melt-quenched amorphous Ge48S14Sb19Se19 was studied in ML-r²SCAN (remark: a learned potential made the glass), where its total dielectric constant (electronic + ionic) equals 24.3.
crystalline Ru3Hf on amorphous HfO2 with 2 O/nm² between them was studied in ML-r²SCAN (remark: a learned potential made the glass), where its unrelaxed work of separation equals 3.36 J/m².